Rough figures, taken from calculations and perturbed at random

approximate HSE06 gives a nearest-neighbor pair of a missing O atom and substitutional Cl on the O sublattice in monoclinic ZrO2 (space group P21/c) a binding energy (positive if they attract) (Cl_O(0) + v_O(0) → Cl_O–v_O(0)) of 0.96 eV.
approximate HSE06 predicts that the B_Ga-Ca_Ga pair in wurtzite GaN has a complex binding energy for total charge -1 of 0.3 eV.
approximate HSE06 predicts that the S_O-S_O pair in α-quartz SiO2 has a binding energy of the complex formed via S_O(+1) + S_O(+1) → S_O–S_O(+2) of 1.03 eV.
approximate HSE06 gives Mg substituting for Al adjacent to the Ga-on-Al substitution in θ-Al2O3 a fixed-charge binding energy for Ga_Al(0) + Mg_Al(+1) → Ga_Al–Mg_Al(+1) of 0.33 eV.
approximate HSE06 predicts that one F atom in place of a host O atom with substitutional C on the O site as its nearest neighbour in monoclinic HfO2 (space group P21/c) (remark: C_O–F_O(+5) may not be converged) has a fixed-charge binding energy (q = +5) of -0.69 eV.
approximate HSE06 gives the Mg_Hf substitutional defect paired with an empty O lattice site at nearest-neighbour distance in Hf0.5Zr0.5O2 in hafnia's polar orthorhombic form, with Hf and Zr in alternate (001) planes a complex binding energy, Mg_Hf(-2) + v_O(+2) → Mg_Hf–v_O(0) of 1.17 eV.
approximate HSE06 predicts that the 1NN complex of a single Al atom replacing Ga with In at a site normally held by Ga in β-Ga2O3 has a fixed-charge binding energy for Al_Ga(0) + In_Ga(0) → Al_Ga–In_Ga(0) of 0.12 eV.
approximate HSE06 gives a C vacancy beside O on the C site in 3C-SiC a fixed-charge binding energy (q = 0) of 2.33 eV.
approximate HSE06 gives interstitial O directly beside Zn on the Si sublattice in diamond cubic Si (space group Fd-3m) a binding energy in the neutral charge state of 0.84 eV.